Cl_O in WCoGdNaO6 (P2_1) was studied in ML-HSE (remark: further charges may be stable), where its (0/+1) charge transition level above the VBM equals 2.88 eV.
Within ML-r²SCAN+U and HSE06, CuFe2InTmF12 (P1) is found to have a total (electronic + ionic) dielectric constant of 8.2.
Neodymium vacancy hopping in YNdCs2Te4 (P2/m) (ion charge: 1, path: the easiest) was studied in ML-r²SCAN on a learned potential's paths, where its migration barrier E_m equals 1.80 eV.
AlSnFeNb (F-43m) was studied in ML-r²SCAN, where its modulus of rigidity equals 48.5 GPa.
a Ni(001) coating on C54-type TiSi2(010) was studied in ML-r²SCAN+rVV10 (remark: this method failed a lab check), where its interface separation energy equals 4.41 J/m^2.
Bi2Mg2La2Ca2AsP (C2/c) was studied in ML-r²SCAN and r²SCAN+rVV10, where its total (electronic + ionic) dielectric constant equals 23.2.
Within ML-r²SCAN, Li4Y3Bi2IrO12 (I-42d) (temperature: 300) is found to have an average lattice thermal conductivity κ_L at 300 K without isotope scattering (Boltzmann transport equation, r2SCAN) of 1.95 W/(m K).
BaMg2ZnIn (I-4m2) was studied in ML-r²SCAN, where its estimated band gap E_g equals 0.00 eV.
Within ML-r²SCAN+rVV10, Ni3Sr2O9 (Cc) is found to have a modulus of rigidity of 43.5 GPa.
Within ML-HSE, HfC2N4 (Pbcn) is found to have a high-frequency relative permittivity of 3.84.
Pd4MnTi (C2/m) was studied in ML-r²SCAN, where its modulus of rigidity equals 56 GPa.
V_O in GaAlYLaCa2O8 (P1) (in the growth that favours it most) was studied in ML-r²SCAN with HSE06 band edges (remark: further charges may be stable), where its defect formation energy at mid-gap equals 1.69 eV.